Approximate values from a learned model for possibly hypothetical materials (not simulated directly).

| crystal | space group | functional | remark | bandgap difference (lowest direct − fundamental, DD-r2SCANH) [eV] |
|---|---|---|---|---|
| GdO2 | Immm | ML-DD-r²SCANH with spin-orbit coupling | - | 0.103 |
| Ba3In2Ag2I6F32 | P-1 | ML-DD-r²SCANH with spin-orbit coupling | - | 0.010 |
| Cu4Ge2As2S11 | I-4 | ML-DD-r²SCANH with spin-orbit coupling | - | 0.042 |
| FrNaGeSi5As6 | P21/m | ML-DD-r²SCANH with spin-orbit coupling | - | 0.054 |
| CdSb2O6 | P4_2/mnm | ML-DD-r²SCANH with spin-orbit coupling | - | 0.000 |
| IrSiAs3 | Pc | ML-DD-r²SCANH with spin-orbit coupling | - | 0.296 |
| Ga5Mg4KSe6S6 | P1 | ML-DD-r²SCANH with spin-orbit coupling | - | 0.000 |
| stannous chlorofluoride (SnClF) | I422 | ML-DD-r²SCANH with spin-orbit coupling | - | 0.082 |
| SrSmCdPSe2 | Pnma | ML-DD-r²SCANH | 4f levels left out | 0.009 |
| WVNaO6 | Cm | ML-DD-r²SCANH with spin-orbit coupling | - | 0.089 |
| Mg2K3H7 | I4/mmm | ML-DD-r²SCANH with spin-orbit coupling | - | 0.343 |
| potassium trifluorostannate(II) (KSnF3) | Pnma | ML-DD-r²SCANH with spin-orbit coupling | - | 0.046 |
| Zr3Bi4O12 | I-43d | ML-DD-r²SCANH with spin-orbit coupling | - | 0.024 |
| zinc chromate(VI) (ZnCrO4) | C2/m | ML-DD-r²SCANH | - | 0.052 |
| Ba4Sc2SiWN8 | P1 | ML-DD-r²SCANH with spin-orbit coupling | - | 0.043 |
| KF | P63/mmc | ML-DD-r²SCANH with spin-orbit coupling | - | 0.000 |